Estimated by a model fitted to DFT

When the nearest-neighbour configuration of N substituting for O and Na on the Ga sublattice in InGaZnO4 in P2/m (an ordered alloy) is calculated with surrogate HSE06, the binding energy (positive if they attract) (N_O(+4) + Na_Ga(-1) → N_O–Na_Ga(+3)) is 3.57 eV.

When the 1NN complex of Sn occupying one Ge site with Fe at an interstitial site in Ge-I is calculated with ML-estimated HSE06, the binding energy with pair and constituents neutral is 0 eV.